ML-r2SCAN predicts that CaSc4Nb6Ni5Sn2 [P4/mmm] has a resistivity ρ at 300 K of 68 micro-ohm cm.